Source of all values: a machine-learned model estimating the named method's output, not calculations or measurements. Some random noise has been added.

Estimated binding energy (isolated defects minus complex) for neutral pair from neutral constituents for the Hf_i–Ga_Ge center in zinc-blende Si0.5Ge0.5 (F-43m, cubic, atomically ordered alloy) (estimated hybrid DFT (HSE06)): 1.6 eV.
The relaxed adhesion energy (work per area to split the interface, minimized over which surface keeps the impurity) for the interface between Rh (111) and β-YF3-structured YF3 (010) containing 10.8 atoms/nm² of C (remark: this method failed a lab check: a work of adhesion's change between two substrates), according to estimated r²SCAN+rVV10, is 0.4 J/m2.
[estimated hybrid DFT (HSE06)] The binding energy of the added interstitial for the defect in diamond cubic Si (Fd-3m) made by adding Na at an interstitial site to a cluster of two S substituted next to a vacancy (remark: all defects neutral) is 3.0 eV.
The pair binding energy (energy released on pairing) for neutral pair from neutral constituents for Ga on the Ge site next to a Na interstitial defect in zinc-blende SiGe (atomically ordered alloy), according to estimated hybrid DFT (HSE06), is about 1.7 eV.
For the interfacial segregation energy of one In atom in place of a host Si atom at the junction of Re and SiGe (110) (remark: an idealized interface), estimated DFT (r2SCAN) yields about -1.41 eV.
The estimated r²SCAN+rVV10 functional places the separation energy per unit area (after relaxation, impurity kept on the side that minimizes the energy) for K (110) in contact with Hf-ended aluminium diboride-structured HfB2 (0001) across an interface containing 5.4 Al atoms per square nanometre (remark: this method has passed no lab check, and failed one on pairs that react) at 1.1 J/m2.
For a gold interstitial defect paired with a tellurium substitutional on oxygen (Auᵢ–Te_O) in alpha-quartz silica, the complex binding energy for neutral defects (positive if bound) at the estimated hybrid DFT (HSE06) level of theory is -0.2 eV.
If estimated hybrid DFT (HSE06) is used for the Nb interstitial attached to the vacancy-dopant cluster Sn3V in diamond-cubic Ge (Fd3̄m), the resulting attachment energy (one extra neutral interstitial joining a neutral cluster, positive if bound) is 2.2 eV.
Method: estimated r²SCAN+rVV10; property: interfacial work of separation; structure: Pb (111) on Si-ended caesium chloride-structured RuSi (111) with 0.56 ML of Cl where the two meet (remark: this method has passed no lab check, and failed one on pairs that react); value: about 0.6 J/m2.
With estimated hybrid DFT (HSE06), the binding energy (positive if they attract) (between neutral defects) for Bi on S's site next to Mo on W's site in 2H-WS2 (P63/mmc) is about 0.4 eV.
Method: estimated r²SCAN+rVV10; property: relaxed work of separation (impurity left on the energetically preferred surface); structure: the Au (001)/In2O3 (110) (bixbyite type) boundary decorated with 5.5 atoms/nm² of Si (remark: this method failed a lab check: a work of adhesion's change between two substrates); value: 1.7 J/m2.
With the estimated DFT (r2SCAN) functional, the segregation energy (final minus initial energy as the dopant leaves the semiconductor interior for the best interface site) for P on the Si sublattice at the junction of Sn and Si (001) (remark: an idealized interface) works out to -0.7 eV.
In this work, the binding energy of the complex (positive means attraction) for neutral defects for As on Ge's site next to interstitial Fe in zinc-blende SiGe (F-43m, an ordered alloy) at the estimated hybrid DFT (HSE06) level is 0.2 eV.
In the estimated hybrid DFT (HSE06) description of Bi on Te's site next to Zr on Cd's site in zinc-blende CdTe (F-43m), the binding energy (energy released on pairing) for neutral defects is about 1.6 eV.
The estimated hybrid DFT (HSE06) prediction for the total vacancy-dopant binding energy of a monovacancy with two Sb and one As substituted in its first shell in diamond-cubic Ge (Fd-3m) (remark: all defects neutral) is about 4.7 eV.
Next is the N_Ge substitutional defect at the interface that Ge (110) forms with Zr5Si3 (Mn5Si3 type) (remark: an idealized interface), where estimated DFT (r2SCAN) puts the segregation energy (best interface site versus semiconductor bulk, negative values favour pile-up) at -3.2 eV.
